Ba2CN2 (I4/mmm), (101) surface, from the bulk band edges / ML-hybrid DFT (HSE06) / ionization potential 2.3 eV
FeInCu2O4 (P-3m1, #164), (10-10)-oriented surface, from the bulk band edges / ML-r²SCAN+U / ionization potential 5.2 eV
TaMg2LaN4 (P4_2/m, #84), (101)-oriented surface, from the bulk band edges / ML-DFT (r2SCAN) / ionization potential 3.3 eV
CaO (Fm-3m, #225), (211)-oriented surface, from the bulk band edges / ML-DFT (r2SCAN) / ionization potential 4.3 eV
UCuCsSe3 (Cmcm, #63), (021)-oriented surface, from the bulk band edges / ML-r²SCAN+rVV10 / ionization potential 4.2 eV
ScGd3O6 (Ia-3, #206), (111)-oriented surface, from the bulk band edges / ML-DFT (r2SCAN) / ionization potential 5.8 eV
Na2CN2 (C2/m, #12), (20-1)-oriented surface, from the bulk band edges / ML-DFT (r2SCAN) / ionization potential 4.4 eV
Tc3MgS4 (P-1, #2), (001)-oriented surface, from the bulk band edges / ML-DFT (r2SCAN) / ionization potential 5.1 eV